Please note that all values here are machine-learned estimates of the indicated method's results, not actual calculations or measurements. Some random noise has been added.

The surrogate r2SCAN+rVV10 data give the relaxed work of separation (cost per unit area of detaching the film, with the impurity on the more favourable face) for the Sr(001)/Ti-ended TiB2(0001) (aluminium diboride structure) interface after the addition of C at 0.83 monolayer coverage (remark: this method has passed no lab check, and failed one on pairs that react) as about 1.95 J/m2.
Turning to NiAl(110)/WB(110) (α-MoB structure) with 5.4 atoms of N per square nanometre between film and substrate (remark: this method has passed no lab check, and failed one on pairs that react), the surrogate r2SCAN+rVV10 relaxed interfacial work of separation amounts to about 2.4 J/m2.
Within surrogate r2SCAN+rVV10, the relaxed separation work (lower of the values for leaving the impurity on the film or on the substrate) for Nb(110) bonded to N-ended ε-Fe2N-type Ta2N(-12-11) with 1/2 ML of O in between (remark: this method has passed no lab check, and failed one on pairs that react) comes to about 3.3 J/m².
For La(001)/YF3(010) (β-YF3 structure) with F at a dose of 1.1e15 cm^-2 between film and substrate (remark: not checked against measurements), surrogate r2SCAN gives the relaxed work of adhesion as 1.0 J/m2.
[surrogate r2SCAN+rVV10] The relaxed work of adhesion for a layer of Ru(0001) on a substrate of LaAlO3(10-14) (rhombohedral perovskite structure) with an amount of S equivalent to 0.60 ML sandwiched between them (remark: this method failed a lab check: a work of adhesion's change between two substrates) is about 0.6 J/m2.
Q: What is the surrogate r2SCAN+rVV10 relaxed film-substrate work of separation for a film of Au(111) on CuAl2-type Ta2Si(112) with a sheet density of 9.1e14 C atoms per cm² at the interface (remark: this method has passed no lab check, and failed one on pairs that react)? A: 1.60 J/m2.
For the Ni(111)/rhombohedral trifluoride-type AlF3(11-20) boundary decorated with 2.9 atoms/nm² of O (remark: not checked against measurements), surrogate r2SCAN gives the relaxed separation work (lower of the values for leaving the impurity on the film or on the substrate) as 0.7 J/m².
Question: For the Co(0001)/TiO2-ended cubic perovskite-type SrTiO3(001) junction incorporating 1/4 ML of H (remark: this method failed a lab check: a work of adhesion's change between two substrates), what is the separation energy per unit area (after relaxation, impurity kept on the side that minimizes the energy) in surrogate r2SCAN+rVV10? Answer: 0.86 J/m2.
For Al2SiO5(001) (andalusite structure) coated with W(110), with a sheet density of 4.9e14 O atoms per cm² at the boundary (remark: not checked against measurements), the relaxed separation work (lower of the values for leaving the impurity on the film or on the substrate) expected from surrogate r2SCAN is 1.04 J/m².
The value we adopt for the surrogate r2SCAN relaxed work of separation (cost per unit area of detaching the film, with the impurity on the more favourable face) of Ag(001) on Pd2Si(11-21) (Fe2P structure) with C at a coverage of 1/3 ML where the two meet (remark: not checked against measurements) is about 1.52 J/m².
Checked the surrogate r2SCAN relaxed adhesion energy (work per area to split the interface, minimized over which surface keeps the impurity) for Ce(001) bonded to C40-type TaSi2(10-11) with O at an areal density of 9.0 nm^-2 in between (remark: not checked against measurements) and got 0.9 J/m².
